Estimates for ideal, clean interfaces

| compound | theory | remark | work of separation [J/m²] |
|---|---|---|---|
| R-3m RbHoO2(0001) on Fd-3m ZnRh2O4(111) | estimated r2SCAN+rVV10 | - | 1.22 |
| C2/m In2Ge2O7(010) on Fm-3m SrCl2(111) | estimated r2SCAN+rVV10 | - | 0.82 |
| AlTi4N3 (0001) on top of ruthenium ditelluride (111) | estimated r2SCAN+rVV10 | this method failed a lab check: work of separation | 3.22 |
| P-3m1 PtTe2(0001) on P63/mmc PtSb(10-10) | estimated r2SCAN+rVV10 | - | 0.46 |
| Pd3Sn (100) on top of lanthanum oxyfluoride (100) | estimated r2SCAN+rVV10 | this method failed a lab check: work of separation | 0.94 |
| iron (110) on top of trinickel boride (010) | estimated r2SCAN+rVV10 | - | 4.67 |
| CoGa (110) on top of YbPd (110) | estimated r2SCAN+rVV10 | - | 2.44 |
| YGe3 (001) on top of tungsten carbide (10-10) | estimated r2SCAN+rVV10 | - | 2.8 |